Neural-network predictions for materials that may not exist (not simulated directly).

With ML-r²SCAN+rVV10, we obtain for monolayer WSSe (Se side down) on Tl(0001) a W_ad (unrelaxed) of 0.4 J m⁻². With ML-r2SCAN meta-GGA, we obtain for RaCN2 [I-42d] (temperature: 300) an isotope-pure κ_ph at T = 300 K, averaged over directions (BTE, r2SCAN) of 2.2 W/(m·K). Calculations on ScB3S6 [P-6] with ML-HSE06 hybrid DFT yield an estimated bandgap of 2.5 eV. With ML-HSE06 + SOC, we obtain for the Si0.28125Ge0.6875Sn0.03125/GaP0.875As0.125 heterojunction, coherently strained to (001)-oriented Si0.75Ge0.25 (remark: this method failed a lab check) a band offset CBM(GaAs0.125P0.875) − CBM(Si0.28125Ge0.6875Sn0.03125) of 0.1 eV. Calculations on Ca as a dilute alloying solute in Zr [P63/mmc] with ML-r2SCAN meta-GGA yield a dissolution energy from the elemental solute of 1.1 eV. With ML-r2SCAN meta-GGA, we obtain for Bi as a dilute alloying solute in W [Im-3m] a dissolution energy from the elemental solute of 4.0 eV. Calculations on a-As–Sb–Te–Se (10 at.% As, 4 at.% Sb, 60 at.% Te and 26 at.% Se) with ML-r2SCAN meta-GGA (remark: a learned potential made the glass) yield a static dielectric constant ε_0 of 29. Calculations on a N-for-Se substitution in NaMg2PSe4 [I-42m] with ML-r²SCAN with HSE06 band edges (remark: further charges may be stable) yield a (0/1−) acceptor level above the valence band of 0.7 eV.